ML-DFT-r2SCAN gives the (As_Ti + Ti_As) defect complex in ordered Zr0.125Ti0.875As2 [C2/m] (charge: 0) a formation energy of a close antisite pair of 2.55 eV.